Rb3SiTe3 (space group P1, no. 1) was studied in ML-r²SCAN and r²SCAN+rVV10, where its static dielectric constant equals 7.5.
amorphous 48.5SiO2·21.2Al2O3·30.3BaO was studied in ML-r²SCAN+rVV10 (remark: a learned potential made the glass), where its density equals 3.44 g/cm³.
The (112) facet of scandium copper phosphide (ScCuP) (space group Pnma, no. 62) was studied in ML-r2SCAN meta-GGA, where its surface energy equals 1.30 J/m².
Interstitial O in Ra3W2O9 (space group R-3c) was studied in ML-r²SCAN with HSE06 band edges (remark: further charges may be stable), where its transition level above valence band (0/-1) equals 2.72 eV.
Within ML-r²SCAN with hybrid band edges, after melting in r²SCAN, the Si–a-Ga0.6Ti0.4O1.7 interface (remark: this method failed a lab check) is found to have an electron barrier of 0.36 eV.
a-Al0.44Si0.35Sc0.18Y0.03O1.529N0.098 was studied in an ML model of a learned potential, where its density equals 2.92 g/cm³.
Cl incorporated on the O sublattice in palladium oxide (PdO2) (space group C2221, no. 20) was studied in ML-HSE06 hybrid DFT (remark: further charges may be stable), where its transition level above valence band (+1/0) equals 1.44 eV.
Within ML-r2SCAN meta-GGA, Mg9O8Br2 (114) (space group P-4m2, no. 115) is found to have an ionization potential of 5.43 eV.
Ir(111) on Ti-ended CaTiO3(010) (orthorhombic perovskite structure) was studied in ML-r²SCAN+rVV10 with HSE06 band edges, where its electron barrier equals 0.86 eV.
Within ML-r2SCAN meta-GGA, La6Nd2GaNi11 intermetallic (space group P-3m1, no. 164) is found to have a formation energy of -0.30 eV per atom.
Within ML-r2SCAN meta-GGA, V6GaAl2 intermetallic (space group P-1, no. 2) is found to have a shear modulus of 75 GPa.
Within ML-r²SCAN+U, the (110) facet of barium zinc chromium fluoride (BaZnCrF7) (space group P21/c, no. 14) is found to have a surface energy of 0.55 J/m².
Within an ML model of the study of adsorption in HSE06+D4 (starting from r²SCAN's structures), the (001) facet of iron titanium antimonide (FeTiSb2) (space group Pmma, no. 51) is found to have an adsorption energy of F by HSE06+D4 of -0.90 eV.
Within ML-r2SCAN meta-GGA, iron copper oxide (FeCu5O4) (space group P2/m, no. 10) is found to have a formation energy of -0.73 eV per atom.
Within ML-r²SCAN+U and HSE06, Li2MnBr4 (space group Cmmm) is found to have a static dielectric constant of 10.6.
PdN2Se (space group Cmcm, no. 63) was studied in ML-HSE06 hybrid DFT, where its predicted band gap equals 0.64 eV.